Estimated by a model fitted to DFT

According to surrogate r2SCAN, the Sn_Si-V_Si pair with charge 0 in SiC [F-43m] (3C) has a migration barrier of 5.46 eV.